Estimated by a model fitted to DFT

1. ferroelectric orthorhombic HfO2, Sn_Hf-Y_Hf pair: estimated HSE06 (remark: shallow levels aren't counted) 0/-1 transition level relative to the CBM (downward) 5.4 eV